Surrogate-model predictions

| Compound | Space group | System | Theory | Remark | Result |
|---|---|---|---|---|---|
| m-HfO2 | - | Co interstitial paired with the N interstitial | ML-predicted HSE06 hybrid DFT | shallow levels aren't counted | transition level above valence band (+3/+2) 1.7 eV |
| SiC | F-43m | W migration by the interstitial mechanism, 3C, charge 0 | ML-estimated HSE06 hybrid DFT | - | migration barrier 2.26 eV |
| hexagonal GaN | - | Ba dopant on a Ga site paired with a Li dopant on a Ga site | ML-HSE06 hybrid DFT | - | binding energy (positive if they attract) (Fermi level at the conduction band's bottom) -0.51 eV |
| β-Ga2O3 | C2/m | N dopant on an O site paired with the O self-interstitial | ML-HSE06 hybrid DFT | - | binding energy (positive if they attract) (N_O(0) + O_i(0) → N_O–O_i(0)) 0.65 eV |